# Values estimated by a neural network (not simulated directly)

We ran ML-r2SCAN meta-GGA on Ag2B2SnS6 in C2/m and found that its elastic constant (C33) is 51 GPa.
We ran ML-r²SCAN+rVV10 on Bi4In4K3 in Immm, No. 71 and found that its elastic constant (C33) is 40 GPa.
We ran ML-r2SCAN meta-GGA on HfMg8Ga9Co2Ag3 in Cm and found that its elastic constant (C33) is 123 GPa.
We ran ML-r²SCAN+rVV10 on NbCaSb2 in R-3m, No. 166 and found that its elastic constant (C33) is 99 GPa.
We ran ML-r2SCAN meta-GGA on Y4Sb3Se in R-3m, No. 166 and found that its elastic constant (C33) is 109 GPa.
We ran ML-r²SCAN+U on FeVAs4O14 in P1, No. 1 and found that its elastic constant (C33) is 84 GPa.
When Rb2BaMg3Ti3Al6 in Pm is calculated with ML-r2SCAN meta-GGA, the elastic constant (C33) is 55 GPa.
When CrTi2Ge2 in P4/mbm, No. 127 is calculated with ML-r2SCAN meta-GGA, the elastic constant (C33) is 187 GPa.
We ran ML-r2SCAN meta-GGA on Y3AgSiSe7 in P63 and found that its elastic constant (C33) is 75 GPa.
When AlTi4C2As in P-6m2, No. 187 is calculated with ML-r2SCAN meta-GGA, the elastic constant (C33) is 286 GPa.
We ran ML-r2SCAN meta-GGA on SnGa3Sr2 in Cm, No. 8 and found that its elastic constant (C33) is 84 GPa.
When AgZrY2C in P4/mmm, No. 123 is calculated with ML-r2SCAN meta-GGA, the elastic constant (C33) is 219 GPa.
When GaPd2Sr5 in Pmma, No. 51 is calculated with ML-r2SCAN meta-GGA, the elastic constant (C33) is 40 GPa.
We ran ML-r2SCAN meta-GGA on Ag8Co3Al6TiZr3 in P3m1, No. 156 and found that its elastic constant (C33) is 195 GPa.
When YCa2 in Pmn21, No. 31 is calculated with ML-r2SCAN meta-GGA, the elastic constant (C33) is 43 GPa.
We ran ML-r2SCAN meta-GGA on Fe17Th2C in C2/m, No. 12 and found that its elastic constant (C33) is 237 GPa.
We ran ML-r2SCAN meta-GGA on Ba2IrSnC in P4/mmm and found that its elastic constant (C33) is 241 GPa.
When Ti5Si5Ge6N2 in P63/mcm, No. 193 is calculated with ML-r2SCAN meta-GGA, the elastic constant (C33) is 275 GPa.
We ran ML-r2SCAN meta-GGA on Ag2BaF6 in P21/m, No. 11 and found that its elastic constant (C33) is 67 GPa.
We ran ML-r2SCAN meta-GGA on RbCaRh4As4 in P4/mmm and found that its elastic constant (C33) is 71 GPa.
When Au5IrPt4 in Pmmm is calculated with ML-r2SCAN meta-GGA, the elastic constant (C33) is 261 GPa.
We ran ML-r2SCAN meta-GGA on La2MgNi in Amm2 and found that its elastic constant (C33) is 53 GPa.
When Nb3Mo2Ru in P4/mmm is calculated with ML-r2SCAN meta-GGA, the elastic constant (C33) is 401 GPa.
When NbNd2FrO6 in P2/m, No. 10 is calculated with ML-r2SCAN meta-GGA, the elastic constant (C33) is 138 GPa.
When Mo3WGaS8 in R3m, No. 160 is calculated with ML-r2SCAN meta-GGA, the elastic constant (C33) is 161 GPa.
We ran ML-r2SCAN meta-GGA on Co2SrAs2 in I4/mmm, No. 139 and found that its elastic constant (C33) is 95 GPa.
When TaTi4C5 in R-3m, No. 166 is calculated with ML-r2SCAN meta-GGA, the elastic constant (C33) is 547 GPa.
We ran ML-r2SCAN meta-GGA on Mo14Ba4O23 in Cmmm, No. 65 and found that its elastic constant (C33) is 291 GPa.
When K6O2S in C2/m, No. 12 is calculated with ML-r²SCAN+rVV10 and r²SCAN, the elastic constant (C33) is 31 GPa.
We ran ML-r2SCAN meta-GGA on SiPd3Zn4 in P4/mmm, No. 123 and found that its elastic constant (C33) is 161 GPa.
When CaAuZnGa2 in Imm2 is calculated with ML-r2SCAN meta-GGA, the elastic constant (C33) is 116 GPa.
We ran ML-r2SCAN meta-GGA on CaLaYTmSn4Pd8 in P-6m2 and found that its elastic constant (C33) is 131 GPa.